Rough figures, taken from calculations and perturbed at random

monoclinic HfO2, Sc at a Hf site beside Lu at a Hf site / approximate HSE06 (remark: the host may rearrange around Lu_Hf–Sc_Hf(+1)) / thermodynamic charge transition level (+1/0) from the valence band: 0.74 eV